Estimated by a model fitted to DFT

M-GdNbO$_{4}$(22$\bar{1}$)/orthorhombic FeSi$_{2}$(010) by surrogate r2SCAN+rVV10 -> W$_{sep}$ 1.1 J/m^2
WC-type ZrTe(11$\bar{2}$0)/face-centered cubic Th(111) by surrogate r2SCAN+rVV10 -> W$_{sep}$ 2 J/m^2
I4/mmm HfH2(101) on I4/mmm TiAl3(112) by surrogate r2SCAN+rVV10 -> W$_{sep}$ 2.5 J/m^2
tetragonal WSi$_{2}$(001)/monoclinic Sr$_{2}$Ru$_{3}$O$_{10}$(100) by surrogate r2SCAN+rVV10 -> W$_{sep}$ 2.6 J/m^2
cubic InSb(100)/cubic Ca$_{3}$SnO(100) by surrogate r2SCAN+rVV10 -> W$_{sep}$ 1 J/m^2
tetragonal NbP(001)/orthorhombic PtO$_{2}$(010) by surrogate r2SCAN+rVV10 (remark: this method failed a lab check: work of separation) -> W$_{sep}$ 5.2 J/m^2
P-6m2 WC(10-10) on P6/mmm ThNi2(0001) by surrogate r2SCAN+rVV10 -> W$_{sep}$ 4.7 J/m^2
palmierite-type Ba$_{3}$V$_{2}$O$_{8}$(0001)/tetragonal PbClF(001) by surrogate r2SCAN+rVV10 -> W$_{sep}$ 0.3 J/m^2